- KNbO3/CaHf0.25Sn0.75O3 heterostructure, strained to PrScO3 (001): an ML model of a dielectric-dependent hybrid + SOC (remark: this method failed a lab check) hole barrier from the first layer into the second 0.8 eV
- β-Ga2O3/β-(Al0.125Ga0.875)2O3 heterostructure, strained to β-Al0.75In0.25GaO3 (010): an ML model of a dielectric-dependent hybrid + SOC (remark: this method failed a lab check) hole barrier from the first layer into the second 0.0 eV
- PbTiO3/Ba0.5Sr0.5Zr0.5Sn0.5O3 heterostructure, strained to PbTiO3 (001): an ML model of a dielectric-dependent hybrid + SOC (remark: this method failed a lab check) hole barrier from the first layer into the second 1.6 eV
- β-Al0.5In0.25Ga1.25O3/β-Al2O3 heterostructure, strained to β-Ga2O3 (−201): an ML model of a dielectric-dependent hybrid + SOC (remark: this method failed a lab check) hole barrier from the first layer into the second 0.6 eV